Estimated by a model fitted to DFT

Q: What does surrogate HSE give for the Fe$_{\mathrm{i}}$-Sc$_{\mathrm{C}}$ associate in 3C-SiC?
A: The binding energy (energy released on pairing) for (Sc$_{\mathrm{C}}$-Fe$_{\mathrm{i}}$)$^{•••}$ from Sc$_{\mathrm{C}}^{••}$ + Fe$_{\mathrm{i}}^{•}$ is 0.71 eV.

Task: estimate the ML-HSE result for the Cr$_{\mathrm{i}}$-In$_{\mathrm{Hf}}$ associate in baddeleyite-type HfO$_{2}$.
Answer: binding energy (energy released on pairing) for n-type limit, E$_{F}$ = E$_{c}$ 0.07 eV

Task: estimate the ML-estimated r²SCAN result for Cu migration by the interstitial mechanism in Al2O3 [C2/m] (θ-phase, charge +2).
Answer: migration barrier 0.32 eV

Task: estimate the estimated HSE result for the V$_{\mathrm{O}}$-Mo$_{\mathrm{Ga}}$ associate in beta-Ga$_{2}$O$_{3}$.
Answer: binding energy (energy released on pairing) for (Mo$_{\mathrm{Ga}}$-V$_{\mathrm{O}}$)$^{•••••}$ from Mo$_{\mathrm{Ga}}^{•••}$ + V$_{\mathrm{O}}^{••}$ -1.85 eV